Learned estimates of DFT results for known or invented materials (not first-principles results):

Q: What does ML-r²SCAN+rVV10 give for ZnGa<sub>3</sub>ON<sub>3</sub> in R3?
A: The isotopically pure average lattice thermal conductivity at 300 K (r2SCAN, BTE) is 51 W/(m K).

Task: estimate the ML-r²SCAN+rVV10 result for SrZnS2 in P6322 (at 300 K).
Answer: κ<sub>L</sub> (isotopically pure) 2.07 W/(m K)

Q: What does ML-r²SCAN give for RbCuTlF<sub>6</sub> in C2 (temp. 300 K)?
A: The κ<sub>L</sub> (isotopically pure) is 0.86 W/(m K).

Q: What does ML-r²SCAN+rVV10 give for Cs<sub>2</sub>RbInAs<sub>2</sub> in Ibam?
A: The isotopically pure average lattice thermal conductivity at 300 K (r2SCAN, BTE) is 0.63 W/(m K).

Task: estimate the ML-r²SCAN result for CuPt<sub>3</sub>O<sub>6</sub> in Cmmm (temp. 300 K).
Answer: κ<sub>L</sub> (isotopically pure) 37 W/(m K)

Q: What does ML-r²SCAN give for V<sub>2</sub>Si<sub>2</sub>Sb<sub>2</sub>Te<sub>2</sub>Ir<sub>3</sub>Ru in P1 (temperature: 300)?
A: The isotopically pure average lattice thermal conductivity at 300 K (r2SCAN, BTE) is 11.6 W/(m K).

Task: estimate the ML-r²SCAN result for YMnW<sub>2</sub>O<sub>8</sub> in P-1 (temp. 300 K).
Answer: κ<sub>L</sub> (isotopically pure) 3.15 W/(m K)

Q: What does ML-r²SCAN+rVV10 give for Na<sub>2</sub>BiInS<sub>4</sub> in P2/m (temperature: 300)?
A: The isotopically pure average lattice thermal conductivity at 300 K (r2SCAN, BTE) is 1.88 W/(m K).

Q: What does ML-r²SCAN give for LuB6O9(OH)3 in P21 (at 300 K)?
A: The κ<sub>L</sub> (isotopically pure) is 3.9 W/(m K).

Task: estimate the ML-r²SCAN result for LiZnP in P4/nmm (at 300 K).
Answer: κ<sub>L</sub> (isotopically pure) 4.4 W/(m K)

Task: estimate the ML-r²SCAN+rVV10 result for ordered Cs<sub>0.5</sub>Li<sub>0.5</sub>Se<sub>2</sub> in P2<sub>1</sub>/c.
Answer: isotopically pure average lattice thermal conductivity at 300 K (r2SCAN, BTE) 0.54 W/(m K)

Q: What does ML-r²SCAN give for Eu<sub>2</sub>IClF<sub>2</sub> in P4mm (temp. 300 K)?
A: The κ<sub>L</sub> (isotopically pure) is 1.97 W/(m K).

Task: estimate the ML-r²SCAN result for BeO (beryllia) in P6<sub>3</sub>mc (temperature: 300).
Answer: isotopically pure average lattice thermal conductivity at 300 K (r2SCAN, BTE) 288 W/(m K)

Q: What does ML-r²SCAN give for KScO<sub>2</sub> in Pbcm (temp. 300 K)?
A: The κ<sub>L</sub> (isotopically pure) is 7.1 W/(m K).

Q: What does ML-r²SCAN give for AgAlGeS<sub>4</sub> in I-4 (temp. 300 K)?
A: The κ<sub>L</sub> (isotopically pure) is 2.47 W/(m K).

Q: What does ML-r²SCAN+U give for BiCrVO6 in P42nm (at 300 K)?
A: The κ<sub>L</sub> (isotopically pure) is 7.1 W/(m K).

Task: estimate the ML-r²SCAN+rVV10 result for InAl7Sb8 in F-43m (temperature: 300).
Answer: isotopically pure average lattice thermal conductivity at 300 K (r2SCAN, BTE) 28.8 W/(m K)

Q: What does ML-r²SCAN give for TaPaRb₂O₆ in P4mm (T = 300 K)?
A: The κ<sub>L</sub> (isotopically pure) is 4.4 W/(m K).

Q: What does ML-r²SCAN give for La14TaAg8Bi7S38 in Pnma?
A: The isotopically pure average lattice thermal conductivity at 300 K (r2SCAN, BTE) is 0.72 W/(m K).

Q: What does ML-r²SCAN+U give for BiMn<sub>2</sub>O<sub>2</sub>(PO<sub>4</sub>) in Pnma (temp. 300 K)?
A: The κ<sub>L</sub> (isotopically pure) is 1.64 W/(m K).

Q: What does ML-r²SCAN give for Li<sub>2</sub>Mo<sub>3</sub>S<sub>4</sub> in P-1?
A: The isotopically pure average lattice thermal conductivity at 300 K (r2SCAN, BTE) is 2.89 W/(m K).

Q: What does ML-r²SCAN give for Y<sub>2</sub>Al<sub>2</sub>Sb<sub>2</sub>O<sub>9</sub> in Pbam (temp. 300 K)?
A: The κ<sub>L</sub> (isotopically pure) is 4.5 W/(m K).

Q: What does ML-r²SCAN give for Na2ZnGeTe4 in I-4 (temperature: 300)?
A: The isotopically pure average lattice thermal conductivity at 300 K (r2SCAN, BTE) is 0.54 W/(m K).

Task: estimate the ML-r²SCAN result for Ga5Se5Br2Cl3O20 in C2/c (at 300 K).
Answer: κ<sub>L</sub> (isotopically pure) 1.54 W/(m K)